Estimates, from a fitted model

For each compound: ML-estimated conduction-band effective mass [m₀]; ML-estimated temperature of fusion [kelvins]; ML-estimated room-temperature thermal conductivity [W/m·K]; ML-estimated enthalpy of formation [eV/atom]
C2/m MnIr2Se4 = 0.85 1411 2.62 -0.49
Cd2Si = 0.155 854 7.4 0.02
Cd1 Li1 N1 (No. 216) = 0.091 1261 9.7 -0.20
Zn2Ge = 0.140 789 21.4 -0.04
Cd1 La1 O1 Sb1 = 0.223 1637 2.10 -1.84
In0.23Al0.77N = 0.311 2297 19.5 -1.25
Gd4 Ge2 I7 Na3 = 0.89 1165 0.67 -1.35
Li1 Te1 = 0.399 870 2.28 -0.83
Ag1 Eu2 K4 Sb3 = 0.311 1134 1.11 -0.77
Tl3SbO3 = 0.51 760 0.82 -0.96
CsIn5S8 = 0.243 1281 1.29 -0.89
Cd1.45In0.275Sn0.45La0.825O4 = 0.344 1730 1.79 -2.23
Ca4 Ge1 Mg4 Si3 = 0.431 1462 2.29 -0.52
Sr0.97Sn0.03Se = 0.420 2198 4.76 -2.27
K3ErF6 = 0.61 1276 2.31 -3.58
SnBr3.96I0.04 = 0.60 326 0.67 -0.76
Pb0.99Eu0.01Te = 0.055 1204 2.01 -0.38
Al0.11Ga0.89N = 0.227 2147 30.5 -0.82
In6 O15 W2 = 0.468 1859 4.48 -1.99
Cs1 Hg1 Sb1 = 0.084 748 0.98 -0.41
GaN0.92O0.08 = 0.208 2212 41.1 -0.79
KAl0.2Te1.8O6 = 0.469 1238 2.97 -1.46
Cr2 Mg1 Se4 = 0.486 1541 3.29 -0.93
Mg4 Si3 Sn5 = 0.244 806 15.6 -0.09